# Surrogate-model predictions for possibly hypothetical materials

compound	symmetry	system	functional	remark	result
Mg0.3125Cd0.125Zn0.5625O/In0.125Al0.1875Ga0.6875N on ZnO(0001)	-	-	ML-HSE06 + spin-orbit coupling	this method failed a lab check	hole barrier from the first layer into the second -0.18 eV
ZnLa<sub>4</sub>N<sub>3</sub>	P6<sub>3</sub>/mmc	-	ML-r²SCAN	-	plasma frequency 2.59 eV
Li<sub>3</sub>Cu<sub>9</sub>Au<sub>4</sub>Se<sub>16</sub>	P-42m	Cu/Au site exchange, charge: 0	ML-r²SCAN	-	energy to exchange two nearby atoms -0.02 eV
CaPd<sub>4</sub>Al	Cmmm	-	ML-r²SCAN	-	formation energy -0.73 eV per atom
Fe	Im-3m	dilute Ga impurity	ML-r²SCAN	-	heat of solution from its element -0.40 eV
BaHfGeO<sub>5</sub>	C2/c	(100) surface plane, from the bulk band edges	ML-r²SCAN	-	ionization potential 6.47 eV
amorphous Sn40In35Zn25 oxide	-	-	ML-r²SCAN+rVV10	a learned potential made the glass	Young's modulus 114 GPa
In<sub>0.75</sub>Ga<sub>0.25</sub>As<sub>0.4375</sub>P<sub>0.5625</sub>/MgS heterostructure, strained to Ge (110)	-	-	ML-HSE06 + spin-orbit coupling	this method failed a lab check	hole barrier from the first layer into the second 2.50 eV
Hf<sub>2</sub>Zr<sub>2</sub>Ga<sub>4</sub>Cu<sub>9</sub>Si<sub>3</sub>	Pmc2<sub>1</sub>	-	ML-r²SCAN	-	shear modulus 79 GPa
InAs/In<sub>0.125</sub>Al<sub>0.75</sub>Ga<sub>0.125</sub>Sb heterostructure, strained to GaSb (110)	-	-	ML-HSE06 + spin-orbit coupling	this method failed a lab check	electron barrier from the first layer into the second 1.40 eV
Si<sub>1−x</sub>Ge<sub>x</sub> (x = 0.25)/Si<sub>1−x</sub>Ge<sub>x</sub> (x = 0.96875) heterostructure, strained to Si (001)	-	-	ML-HSE06 + spin-orbit coupling	this method failed a lab check	electron barrier from the first layer into the second 0.30 eV
CuGaS<sub>2</sub> (101) [I-42d]/PbS (111) [Fm-3m] interface	-	-	ML-r²SCAN+rVV10	this method failed a lab check	work of separation 0.48 J/m²